Machine-learning estimates, not calculations

* monoclinic HfO2 [P21/c], Si at an O site paired with Zr on the Hf site: ML-predicted HSE06 pair binding energy at total charge -1 0.16 eV
* β-Si3N4, nearest-neighbor pair of Y replacing a Si atom and an Al_Si substitution: ML-predicted HSE06 binding energy, neutral complex from neutral partners 0.52 eV
* diamond (C), single Be atom replacing C and Zr on the C sublattice on neighbouring sites: ML-predicted HSE06 binding energy (positive if they attract) (Be_C(0) + Zr_C(0) → Be_C–Zr_C(0)) 4.81 eV
* wurtzite GaN, Sc in interstitial configuration in the +3 charge state: surrogate HSE06 rate-limiting migration barrier 1.58 eV
* cubic InP [F-43m], W atom occupying an In site beside Ta at an In site: surrogate HSE06 defect-pair binding energy for Ta_In(+1) + W_In(+1) → Ta_In–W_In(+2) 0.07 eV
* α-quartz SiO2 [P3221], Re_Si-Cr_i complex: ML-predicted HSE06 (remark: shallow levels aren't counted) +4/+3 level relative to the VBM 0.78 eV
* hafnon, HfSiO4, nearest-neighbor pair of Ta in place of one Si atom and a B atom occupying a Si site: surrogate HSE06 (remark: shallow levels aren't counted) ε(0/-1) − E_V 5.84 eV
* SiC, Ti on the Si site paired with a Si vacancy with charge +1, 3C: ML-predicted r2SCAN diffusion barrier 5.81 eV
* CuAu-I ordered InGaAs2, Br on As's site next to interstitial In, an ordered alloy: surrogate HSE06 energy released by the reaction Br_As(+2) + In_i(+1) → Br_As–In_i(+3) -0.54 eV
* ZnTe [F-43m], 0 state of Pt_int, zinc-blende: ML-r2SCAN migration energy 0.62 eV
* silicon, tin replacing a silicon atom beside palladium substituting for silicon: surrogate HSE06 (remark: shallow levels aren't counted) ε(+1/0) referenced to the valence band edge 0.36 eV
* α-Al2O3, P on O's site next to interstitial Cl: ML-estimated HSE06 reaction energy gain for P_O(-1) + Cl_i(0) → P_O–Cl_i(-1) 0.92 eV
* wurtzite AlN, Fe substituting for Al paired with Sn in place of one Al atom: ML-HSE06 binding energy (positive if they attract) (Fe_Al(-1) + Sn_Al(+1) → Fe_Al–Sn_Al(0)) 0.65 eV
* anatase TiO2 [I41/amd], complex of Li at a Ti site and substitutional N on the O sublattice: ML-estimated HSE06 binding energy of the complex formed via Li_Ti(-1) + N_O(+5) → Li_Ti–N_O(+4) 3.45 eV
* BAs, Si_i in charge state 0, zinc-blende: ML-r2SCAN activation energy for migration 1.15 eV
* bixbyite In2O3, complex of Cu occupying one In site and the C interstitial at nearest-neighbour separation: ML-estimated HSE06 binding energy (positive if they attract) (Cu_In(-2) + C_i(+4) → Cu_In–C_i(+2)) 4.75 eV
* GeO2, N interstitial with charge 0, rutile: ML-estimated HSE06 energy barrier for diffusion (excluding formation) 1.3 eV
* monoclinic ZrO2, Cd_Zr-O_i pair: ML-estimated HSE06 (remark: shallow levels aren't counted) +1/0 level, VBM-referenced 0.81 eV
* ZnS [F-43m], migration of interstitial F, zinc-blende, charge -1: ML-predicted HSE06 diffusion barrier 1.26 eV
* zinc-blende GaP, complex of titanium at a gallium site and an iron atom at an interstitial site: surrogate HSE06 binding energy of the 0 complex 0.36 eV
* SnO2, W_i in charge state +2, rutile: surrogate HSE06 rate-limiting migration barrier 1.44 eV
* fluorite CaF2, S substituting for F beside substitutional Ba on the Ca sublattice: ML-predicted HSE06 E_B (neutral) 0.45 eV
* bulk 2H-WS2, substitutional Nb on the W sublattice paired with Sn substituting for W: estimated HSE06 (remark: shallow levels aren't counted) ε(-1/-2) − E_V 0.7 eV
* β-Ga2O3, Re substituting for Ga next to a vacant Ga site: ML-HSE06 (remark: shallow levels aren't counted) thermodynamic +3/+2 level above the valence band 0.36 eV